amorphous Si55Al27Na18 oxide; ML-r2SCAN meta-GGA (remark: a learned potential made the glass); static dielectric constant: 5.4
Hf$_{0.54}$Si$_{0.46}$O$_{1.45}$N$_{0.36}$ glass; ML-r2SCAN meta-GGA (remark: a learned potential made the glass); static dielectric constant: 12
MgO/La$_2$O$_3$-doped SiO$_2$ glass (18.5 mol% MgO and 2.6 mol% La$_2$O$_3$); ML-r2SCAN meta-GGA (remark: a learned potential made the glass); static dielectric constant: 5.7
S$_{42}$Te$_{34}$Ge$_{24}$ glass; ML-r2SCAN meta-GGA (remark: a learned potential made the glass); static dielectric constant: 12
Ge$_{0.63}$Si$_{0.37}$O$_{1.02}$N$_{0.65}$ glass; ML-r2SCAN meta-GGA (remark: a learned potential made the glass); static dielectric constant: 8
TeO$_2$-HfO$_2$ glass (37 mol% HfO$_2$, balance TeO$_2$); ML-r2SCAN meta-GGA (remark: a learned potential made the glass); static dielectric constant: 17
Si$_{0.9}$Ca$_{0.1}$O$_{1.36}$N$_{0.36}$ glass; ML-r2SCAN meta-GGA (remark: a learned potential made the glass); static dielectric constant: 5.7
amorphous Si54Hf23Ba13Mo10 oxide; ML-r2SCAN meta-GGA (remark: a learned potential made the glass); static dielectric constant: 8
TiO$_2$/B$_2$O$_3$-doped SiO$_2$ glass (17.4 mol% TiO$_2$ and 2.6 mol% B$_2$O$_3$); ML-r2SCAN meta-GGA (remark: a learned potential made the glass); static dielectric constant: 4.8
In$_2$O$_3$-Ga$_2$O$_3$-HfO$_2$ glass (molar ratio 36.4:33.1:30.5); ML-r2SCAN meta-GGA (remark: a learned potential made the glass); static dielectric constant: 15
Ge$_{46}$Se$_{21}$Sb$_{20}$Te$_{13}$ glass; ML-r2SCAN meta-GGA (remark: a learned potential made the glass); static dielectric constant: 28
PbO-ZrO$_2$ glass (molar ratio 56:44); ML-r2SCAN meta-GGA (remark: a learned potential made the glass); static dielectric constant: 22
Se$_{86}$Te$_{14}$ glass; ML-r2SCAN meta-GGA (remark: a learned potential made the glass); static dielectric constant: 12
amorphous Sn64Hf22Ge14 oxide; ML-r2SCAN meta-GGA (remark: a learned potential made the glass); static dielectric constant: 15
Te$_{61}$Ge$_{24}$Sn$_{15}$ glass; ML-r2SCAN meta-GGA (remark: a learned potential made the glass); static dielectric constant: 36
Si$_{63}$Zr$_{19}$Ta$_{18}$ glass (2.856 g/cc); ML-r2SCAN meta-GGA (remark: a learned potential made the glass); static dielectric constant: 19
SiO$_2$-Al$_2$O$_3$-Y$_2$O$_3$-ZnO glass (molar ratio 56.2:14.4:10.6:18.7); ML-r2SCAN meta-GGA (remark: a learned potential made the glass); static dielectric constant: 8
Se$_{68}$As$_{16}$Te$_{16}$ glass; ML-r2SCAN meta-GGA (remark: a learned potential made the glass); static dielectric constant: 14
amorphous Hf54La38Al8 oxide; ML-r2SCAN meta-GGA (remark: a learned potential made the glass); static dielectric constant: 21
amorphous Zn70Hf28In2 oxide; ML-r2SCAN meta-GGA (remark: a learned potential made the glass); static dielectric constant: 15
amorphous Ge54Te22Se24; ML-r2SCAN meta-GGA (remark: a learned potential made the glass); static dielectric constant: 26
TiO$_2$-Y$_2$O$_3$ glass (molar ratio 70.1:29.9); ML-r2SCAN meta-GGA (remark: a learned potential made the glass); static dielectric constant: 24
amorphous Sn82Ag18 oxynitride with 23% N; ML-r2SCAN meta-GGA (remark: a learned potential made the glass); static dielectric constant: 19
amorphous Te92Nb8 oxynitride with 33% N; ML-r2SCAN meta-GGA (remark: a learned potential made the glass); static dielectric constant: 24
amorphous Te54Si27Ge19 oxide; ML-r2SCAN meta-GGA (remark: a learned potential made the glass); static dielectric constant: 12
Y$_2$O$_3$-Ta$_2$O$_5$-TeO$_2$-SnO$_2$ glass (molar ratio 59.8:11.1:17.1:12); ML-r2SCAN meta-GGA (remark: a learned potential made the glass); static dielectric constant: 19
glassy 52.5In2O3-36.1SnO2-11.5Ga2O3 (mol%); ML-r2SCAN meta-GGA (remark: a learned potential made the glass); static dielectric constant: 15
B$_2$O$_3$-SrO-La$_2$O$_3$ glass (molar ratio 42.7:38.7:18.5); ML-r2SCAN meta-GGA (remark: a learned potential made the glass); static dielectric constant: 11
amorphous Sn35Zn34In31 oxide; ML-r2SCAN meta-GGA (remark: a learned potential made the glass); static dielectric constant: 15
amorphous In73Ag19Ge8 oxide; ML-r2SCAN meta-GGA (remark: a learned potential made the glass); static dielectric constant: 16
amorphous Sr82W18 oxynitride with 76% N; ML-r2SCAN meta-GGA (remark: a learned potential made the glass); static dielectric constant: 14
amorphous In66Sr24Al10 oxide; ML-r2SCAN meta-GGA (remark: a learned potential made the glass); static dielectric constant: 14